Surrogate-model predictions

## Fd-3m LaRu2(111) on I4/mmm In(001)
ML-predicted r2SCAN+rVV10 results
ideal work of separation (W$_{sep}$): 2.3 J/m2

## P6$_3$/mmc Tc(10-10)/Im-3m Cr(110)
ML-predicted r2SCAN+rVV10 results
ideal work of separation (W$_{sep}$): 4.8 J/m2

## R-3m PdCoO2(01-15) on P-3m1 Ti2O(01-11)
ML-predicted r2SCAN+rVV10 results
ideal work of separation (W$_{sep}$): 4.1 J/m2

## P-3m1 Ho$_2$O$_2$Se(0001)/P4$_2$/mnm GeO$_2$(101)
ML-predicted r2SCAN+rVV10 results
ideal work of separation (W$_{sep}$): 1.5 J/m2

## Tl(0001) on Ta2O5(111) (B-type pentoxide structure)
ML-predicted r2SCAN+rVV10 results
remark: this method failed a lab check: a work of adhesion's change between two substrates
separation work: 0.5 J/m2

## Fm-3m LaTe(100)/Im-3m W(100)
ML-predicted r2SCAN+rVV10 results
ideal work of separation (W$_{sep}$): 2.6 J/m2

## I4/mcm CoSn$_2$(110)/P-3m1 CaI$_2$(0001)
ML-predicted r2SCAN+rVV10 results
remark: this method failed a lab check: work of separation
ideal work of separation (W$_{sep}$): 0.3 J/m2

## interface between Pt(111) and Co2Si-structured Ni$_2$Si(100)
ML-predicted r2SCAN+rVV10 results
remark: this method has passed no lab check, and failed one on pairs that react
separation work: 4 J/m2

## I4/mmm TiAl$_3$(101)/R-3m HgIn(10-14)
ML-predicted r2SCAN+rVV10 results
ideal work of separation (W$_{sep}$): 2.1 J/m2

## Pm-3m NbO(110)/P4/mbm Mo$_3$B$_2$(201)
ML-predicted r2SCAN+rVV10 results
ideal work of separation (W$_{sep}$): 3.3 J/m2

## interface between Zn(0001) and rock salt-structured ZrC(110)
ML-predicted r2SCAN+rVV10 results
remark: this method has passed no lab check, and failed one on pairs that react
separation work: 2.9 J/m2

## Pnma Cr$_3$C$_2$(001)/R-3m Ba$_3$V$_2$O$_8$(01-15)
ML-predicted r2SCAN+rVV10 results
remark: this method failed a lab check: work of separation
ideal work of separation (W$_{sep}$): 1.6 J/m2

## P2$_1$/c MoO$_2$(10-1)/R-3m AgScO$_2$(0001)
ML-predicted r2SCAN+rVV10 results
remark: this method failed a lab check: work of separation
ideal work of separation (W$_{sep}$): 1 J/m2

## Pm-3m ZrIr3(111) on Im-3m V(111)
ML-predicted r2SCAN+rVV10 results
ideal work of separation (W$_{sep}$): 5.2 J/m2

## interface between Zr(0001) and orthorhombic perovskite-structured YAlO$_3$(100)
ML-predicted r2SCAN+rVV10 results
remark: this method failed a lab check: a work of adhesion's change between two substrates
separation work: 2.3 J/m2

## P4/mmm TaRu(101)/P4$_2$/mnm MoO$_2$(101)
ML-predicted r2SCAN+rVV10 results
ideal work of separation (W$_{sep}$): 3.2 J/m2

## P6$_3$/mmc Ta$_2$GaC(0001)/P6$_3$/mmc Er(0001)
ML-predicted r2SCAN+rVV10 results
ideal work of separation (W$_{sep}$): 3.8 J/m2

## CoAl(110) on CaSnO3(001) (orthorhombic perovskite structure)
ML-predicted r2SCAN+rVV10 results
remark: this method failed a lab check: a work of adhesion's change between two substrates
separation work: 2.4 J/m2

## Fm-3m HoS(100) on P-31c Ti3O(10-10)
ML-predicted r2SCAN+rVV10 results
ideal work of separation (W$_{sep}$): 2.1 J/m2

## Fd-3m TiW(110) [bcc (110)]/Imma BaAg$_2$(112)
ML-predicted r2SCAN+rVV10 results
ideal work of separation (W$_{sep}$): 2.2 J/m2

## I4$_1$/amd HfSiO$_4$(100)/P-3m1 Pr$_2$O$_3$(0001)
ML-predicted r2SCAN+rVV10 results
ideal work of separation (W$_{sep}$): 1.7 J/m2

## interface between Li(110) and CuAl2-structured Ni$_2$B(112)
ML-predicted r2SCAN+rVV10 results
remark: this method has passed no lab check, and failed one on pairs that react
separation work: 2.8 J/m2

## Pm-3m UO$_3$(100)/C2/c Ba$_2$ZnO$_3$(001)
ML-predicted r2SCAN+rVV10 results
ideal work of separation (W$_{sep}$): 1.7 J/m2

## interface between Ga(010) and TiO2-ended cubic perovskite-structured SrTiO$_3$(001)
ML-predicted r2SCAN+rVV10 results
remark: this method failed a lab check: a work of adhesion's change between two substrates
separation work: 0.8 J/m2